compound & symmetry & system & functional & diffusion barrier [eV] \\
\hline
K$_9$O$_2$Rb$_3$S$_4$ & P2$_1$ & potassium vacancy diffusion, ion charge: 2, path: the easiest & ML-r2SCAN on a learned potential's paths & 0.32 \\